Machine-learning estimates, not calculations

Within ML-estimated HSE06, a complex of Cd in place of one Hf atom and Si replacing a Hf atom in monoclinic HfO2 is found to have a pair binding energy at total charge -4 of -0.28 eV.
Within ML-predicted HSE06, interstitial Cu next to interstitial O in diamond cubic Si is found to have a E_B (neutral) of 0.24 eV.
Within ML-estimated HSE06, the Ti_Si substitutional defect and Cr at an interstitial site side by side in 4H-SiC (remark: shallow levels aren't counted) is found to have an energy of the +1/0 transition below the conduction band bottom of 1.1 eV.
Within ML-estimated HSE06, an As_O substitution next to Mo on the Al site in α-Al2O3 is found to have a binding energy (Fermi level at mid-gap) of 1.84 eV.
Within surrogate HSE06, Hf on Ga's site next to interstitial Ga in wurtzite GaN is found to have a binding energy (positive if they attract) (Hf_Ga(+1) + Ga_i(+3) → Hf_Ga–Ga_i(+4)) of -1.05 eV.
A single Cl atom replacing C next to P substituting for C in C (Fd-3m) was studied in ML-estimated HSE06, where its binding energy at E_F = mid-gap equals -0.65 eV.